Learned estimates of DFT results

When TbCaGe3 (No. 11) is calculated with ML-DFT-r2SCAN (remark: 4f levels left out), the predicted band gap is 0.00 eV. When ScAlN2(100) (Pmc21) [wurtzite (11-20)] covered by CdF2(111) (Fm-3m) is calculated with ML-r2SCAN+rVV10 with HSE06 band edges, the valence band lineup (CdF2 measured from ScAlN2) is -3.52 eV. We ran ML-r2SCAN+rVV10 with HSE06 band edges on a film of Y5Ge3(0001) (P63/mcm) on BaSnO3(110) (Pm-3m) (remark: this method failed a lab check) and found that its n-type barrier height is -0.74 eV. We ran ML-DFT-r2SCAN on SrPt6Si4 (Cm) and found that its ħω_p is 3.01 eV. We ran ML-r2SCAN+rVV10 on Sc(0001) on Mo-ended Mo3Si(001) (A15 structure) (remark: this method failed a lab check) and found that its interfacial cleavage energy is 3.78 J m⁻². We ran ML-r2SCAN+rVV10 on a (100) slab of double perovskite TaInSr2O6 and found that its valence band maximum below the vacuum level is 5.97 eV. We ran ML-DFT-r2SCAN on Pd3Zn6Nb6Na9O20 (No. 38) and found that its electrical resistivity at 300 K is 39.1 μΩ·cm. We ran ML-DFT-r2SCAN on a (110) slab of Sn3Co5 (No. 140) and found that its electron work function is 4.55 eV. We ran ML-r2SCAN+rVV10 on bilayer Ga2TeS (remark: this method failed a lab check) and found that its reversible work of separation per unit interface area is 0.240 J m⁻². We ran ML-r2SCAN+rVV10 on Ag4SiO4(101) (P42/n) covered by Pd13Te3(111) (Fd-3m) (remark: this method failed a lab check) and found that its work of separation (WoS) is 1.89 J m⁻². We ran ML-DFT-HSE06 on PbCu6O8S2Cl5 (No. 12) and found that its predicted band gap is 2.40 eV. When Ir(111) on top of YAlO3(001) is calculated with ML-r2SCAN+rVV10 (remark: this method failed a lab check), the interfacial cleavage energy is 1.62 J m⁻². When P63/mmc Tm(10-10) on P-4m2 InGaSb2(100) [zincblende (110)] is calculated with ML-r2SCAN+rVV10 with HSE06 band edges (remark: this method failed a lab check; 4f levels left out), the n-type barrier height is -0.08 eV. We ran ML-DFT-r2SCAN on Hf2Si on F-terminated diamond(001) and found that its interfacial energy is -1.76 J m⁻². When a (001) slab of Nd6Si3F2 (No. 12) is calculated with ML-DFT-r2SCAN, the electron work function is 2.52 eV. When Fm-3m Ni(100) on F-43m BP(100) is calculated with ML-r2SCAN+rVV10 (remark: this method failed a lab check), the work of separation (WoS) is 3.96 J m⁻². When Zn6NbZr2 (No. 191) is calculated with ML-DFT-r2SCAN, the ΔH_f is -0.27 eV per atom. When CsRa2SbO5 (I-42d) is calculated with ML-DFT-r2SCAN, the effective mass of a hole (m*_h) is 4.8 m_0. When Pb migration by the interstitial mechanism in Pb2Hf3O8 (Pm) (charge: 2, path: the easiest) is calculated with ML-HSE06 on a learned potential's paths, the diffusion energy barrier is 0.48 eV. We ran ML-r2SCAN, without spin-orbit coupling, over all directions on Zn7P4Rh2O20 (No. 2) and found that its CBM effective mass is 1.77 m_0. When a Si antisite on the Al site in Al2Si2O7 (No. 14) (in the growth that favours it most) is calculated with ML-r2SCAN with HSE06 band edges (remark: further charges may be stable), the defect formation energy at mid-gap is 0.73 eV. When AlSnO4B (No. 62) is calculated with ML-DFT-r2SCAN (remark: without LO-TO splitting), the highest phonon wavenumber at q = 0 (without LO–TO splitting) is 1361 1/cm. When crystalline Pb3YN4 on top of amorphous Al2O3, with 2 O/nm² at the interface is calculated with ML-DFT-r2SCAN (remark: a learned potential made the glass), the work of separation W_sep without relaxation is 2.07 J m⁻². We ran ML-r2SCAN with HSE06 band edges on a film of MgAu on AlGaN2(000-1) (remark: this method failed a lab check) and found that its n-type barrier height is 2.10 eV. We ran ML-DFT-HSE06 on AlSiON glass (24 at.% Al, 16.7 at.% Si, 39.1 at.% O and 20.2 at.% N) (remark: a learned potential made the glass) and found that its predicted bandgap with tail states is 4.29 eV. When the (170) surface of MnPtB3 (Cmcm) is calculated with ML-DFT-r2SCAN, the electron work function is 4.96 eV. When CaMgHg8Se10 (P21/c) is calculated with ML-r2SCAN+rVV10, the CBM effective mass is 0.078 m_0. We ran an ML model of the study of adsorption in HSE06 (starting from r2SCAN's structures) on a (100) slab of As2O5 (No. 15) and found that its energy of hydrogen adsorption with the Heyd–Scuseria–Ernzerhof (HSE06) functional is -0.58 eV. We ran ML-r2SCAN+U+rVV10 on a (131) slab of NbCrO4 (No. 63) and found that its surface energy is 1.30 J m⁻². When Sn/AlAs0.0625Sb0.9375 on GaAs(110) is calculated with ML-HSE06 + SOC (remark: this method failed a lab check), the conduction band lineup (AlAs0.0625Sb0.9375 measured from Sn) is 0.05 eV. We ran ML-r2SCAN+rVV10 with HSE06 band edges on YNiBi(110) (F-43m) covered by ZrO2(100) (Pca21) and found that its valence band lineup (ZrO2 measured from YNiBi) is -4.49 eV. We ran ML-r2SCAN with HSE06's shift on As–P–Se glass (6 at.% As, 16 at.% P and 78 at.% Se) (remark: a learned potential made the glass; this method failed a lab check) and found that its predicted E_g (Tauc) is 1.51 eV.